Throughout this document, values are a machine-learned model's estimates of what the named functional would produce, not calculations or measurements. Some random noise has been added.

According to ML-estimated r2SCAN, the segregation energy (final minus initial energy as the dopant leaves the semiconductor interior for the best interface site) for substitutional As on the Si site at the interface between amorphous Hf2La2O7 and Si(001) (remark: an idealized interface; a learned potential made the glass) equals -0.1 eV.
[ML-estimated r2SCAN] The interface segregation energy for one Cu atom in an interstitial position sitting between the Zr2Si (relaxed from COD 2310931) film and the Ge(001) surface (remark: an idealized interface) is about -1.9 eV.
In the case of a single Ag interstitial at the plane of contact between YPb3 and Ge(001) (remark: an idealized interface), the bulk-to-interface transfer energy (dopant energy at the best interface site minus that in the semiconductor) from ML-estimated r2SCAN is -2.2 eV.
For one C atom in an interstitial position placed at the amorphous Ta0.7Ga0.3O2.2-on-Si(001) interface (remark: an idealized interface; a learned potential made the glass), we find the ML-estimated r2SCAN dopant segregation energy (best interface site relative to the semiconductor interior, negative if the interface is preferred) to be -3.0 eV.
